Output of a DFT surrogate for known or invented materials (not calculations):

[ML-r2SCAN+rVV10 with HSE06 band edges] hexagonal CaP(101̄0) covered by tetragonal SmSF(001) (remark: 4f levels left out): valence offset (film less substrate) = -2.06 eV